Rough figures, taken from calculations and perturbed at random.

For Zn migration by the interstitial mechanism in GeO2 (P42/mnm, rutile, charge +2), the migration barrier Em in the [0 0 1] direction expected from approximate hybrid DFT (HSE06) is about 0.0 eV.
In the approximate hybrid DFT (HSE06) description of F as an interstitial at the interface of Si0.5Ge0.5 on Ge(001) (1.55×10¹⁴ per cm²) (remark: the alloy is an ordered stand-in), the energy of segregation from the germanium interior to the interface is -0.3 eV.
In this work, the migration barrier for 3D diffusion for Li migration by the interstitial mechanism in SiC (F-43m, 3C, charge +1) at the approximate DFT (r2SCAN) level is about 2.32 eV.
Note that the approximate DFT (r2SCAN) grain boundary segregation energy per defect for a Σ19(116) grain boundary in Cu with C in hole 1 and S in hole 2 and C for its roomy atom and S for its tight atom is about -1.18 eV.
